Rough figures, taken from calculations and perturbed at random

[approximate hybrid DFT (HSE06)] diamond cubic Si in Fd-3m, Au on Si's site next to Ga on Si's site: E_bind for Au_Si^{0} + Ga_Si^{-1} -> (Au_Si-Ga_Si)^{-1} (positive if bound) = 0.34 eV
[approximate hybrid DFT (HSE06)] monoclinic HfO2 in P21/c, No. 14, Sc–Lu defect pair (Sc_Hf–Lu_Hf) (remark: the host may rearrange around Lu_Hf–Sc_Hf(+1); the host may rearrange around Sc_Hf(+1)): E_bind for Lu_Hf^{0} + Sc_Hf^{+1} -> (Lu_Hf-Sc_Hf)^{+1} (positive if bound) = 0.75 eV
[approximate hybrid DFT (HSE06)] wurtzite GaN, F–Mn defect pair (F_i–Mn_Ga) (remark: Mn_Ga–F_i can rearrange into a lower defect; F_i can rearrange into a lower defect): E_bind for Mn_Ga^{+1} + F_i^{0} -> (Mn_Ga-F_i)^{+1} (positive if bound) = 1.38 eV
[approximate hybrid DFT (HSE06)] 4H-SiC, substitutional vanadium on the Si site adjacent to substitutional P on the Si site: E_bind for neutral defects (positive if bound) = 2 eV